Approximate values from a learned model for materials that may not exist

When Zr₃O (100) (space group Cmmm) is calculated with ML-RPBE, the DFT-RPBE OH adsorption energy is -2.24 eV.
We ran ML-RPBE on GaInZn₂O₅ (112̄0) (space group P6₃/mmc) and found that its DFT-RPBE adsorption energy E_ads of H is -0.31 eV.
When BiY₆P₂S₃ (112) (space group C2/m) is calculated with ML-RPBE, the DFT-RPBE OOH adsorption energy is 1.92 eV.
We ran ML-RPBE on Mn₄O₇ (010) (space group P1̄) and found that its DFT-RPBE adsorption energy E_ads of N is 2.03 eV.
When the (110) surface of ErRh3Be2 (space group Imma) is calculated with ML-RPBE, the DFT-RPBE CH₃ adsorption energy is 0.38 eV.
When Zr₈N₇ (101) (space group P4/mmm) is calculated with an ML model of the study of adsorption in HSE06 (starting from r2SCAN's structures), the S adsorption energy (HSE06) is -3.29 eV.
When Sn₅Cu (131) (space group Cmmm) is calculated with ML-r²SCAN, the E_ads(H) from r2SCAN is 0.35 eV.
When the (10-13) surface of MoCuAs2 (space group P63/mmc) is calculated with ML-RPBE, the DFT-RPBE adsorption energy E_ads of N is 0.32 eV.
When the (10-11) surface of WSiP3 (space group P63/mmc) is calculated with ML-r²SCAN, the E_ads(O) from r2SCAN is -0.54 eV.
We ran ML-r²SCAN on Cu₃Mg₂Y₃ (0001) (space group P6₃/mcm) and found that its E_ads(Cl) from r2SCAN is -3.19 eV.
We ran ML-r²SCAN on In₂N (001) (space group I4₁/amd) and found that its *CO adsorption energy ΔE from r2SCAN is -0.47 eV.
When Zn₄Cr (110) (space group Im3̄m) is calculated with ML-r²SCAN, the E_ads(F) from r2SCAN is -1.41 eV.
When Sn₈Ni₂₃Co (001) (space group Amm2) is calculated with ML-RPBE, the DFT-RPBE adsorption energy E_ads of O is 0.39 eV.
We ran ML-RPBE on Ta₃DyO₉ (102̄) (space group P2₁/m) and found that its DFT-RPBE CO adsorption energy is -0.25 eV.
We ran ML-RPBE on PuLi₂Ge₂ (001) (space group I4/mmm) and found that its DFT-RPBE adsorption energy E_ads of H is -0.29 eV.
We ran ML-r²SCAN on BiAg₂S₃ (0001) (space group R3̄) and found that its E_ads(S) from r2SCAN is 0.44 eV.
When ordered AlSBr₀.₅Cl₀.₅ (111) (space group P1) is calculated with an ML model of the study of adsorption in HSE06 (starting from r2SCAN+rVV10's structures), the O adsorption energy (HSE06) is 1.47 eV.
We ran ML-RPBE on Ga₁₂CoSc₄ (110) (space group Im3̄m) and found that its DFT-RPBE adsorption energy E_ads of H is -0.27 eV.
We ran ML-RPBE on the (100) surface of Ca3NbTe4 (space group P-43m) and found that its DFT-RPBE OH adsorption energy is -1.21 eV.
When Sr₂TiO₉P₂ (010) (space group Cc) is calculated with an ML model of the study of adsorption in HSE06 (starting from r2SCAN's structures), the H adsorption energy (HSE06) is -0.28 eV.
We ran ML-RPBE on AlGa₂V₅ (110) (space group I4/mmm) and found that its DFT-RPBE adsorption energy E_ads of S is -2.84 eV.
We ran ML-r²SCAN on the (13-1) surface of TaMo5N9 (space group Cm) and found that its E_ads(C) from r2SCAN is 2.34 eV.
When Pt₂MnHf (111) (space group P4/mmm) is calculated with ML-RPBE, the DFT-RPBE adsorption energy E_ads of S is -1.80 eV.
When BiY₂Sb (112̄0) (space group R3̄m) is calculated with an ML model of the study of adsorption in HSE06+D4 (starting from r2SCAN+rVV10's structures), the hydrogen adsorption energy E_ads at the HSE06-D4 level is 0.15 eV.
When the (001) surface of Y10Cu11As2S23 (space group Pm) is calculated with an ML model of the study of adsorption in HSE06+D4 (starting from r2SCAN's structures), the hydrogen adsorption energy E_ads at the HSE06-D4 level is -0.51 eV.
We ran ML-RPBE on Cu₆Pd (023) (space group Cmcm) and found that its DFT-RPBE adsorption energy E_ads of N is 1.24 eV.
We ran ML-RPBE on InCd₃Li₆ (011) (space group P2₁/m) and found that its DFT-RPBE adsorption energy E_ads of H is -0.17 eV.
When Pb₇Au₈Co₆V₇ (010) (space group Amm2) is calculated with ML-RPBE, the DFT-RPBE adsorption energy E_ads of H is 0.13 eV.
When the (10-10) surface of Ti2Hg4N (space group P-3m1) is calculated with ML-RPBE, the DFT-RPBE CO adsorption energy is -0.72 eV.
We ran ML-RPBE on Pd₂PaU₂O₁₀ (101̄1) (space group P6̄2m) and found that its DFT-RPBE adsorption energy E_ads of H is -1.01 eV.
We ran ML-RPBE on YGe₂Sn (010) (space group Cmcm) and found that its DFT-RPBE adsorption energy E_ads of S is -0.96 eV.
We ran ML-r²SCAN on the (111) surface of V4Ni2C (space group Fd-3m) and found that its *CO adsorption energy ΔE from r2SCAN is -3.05 eV.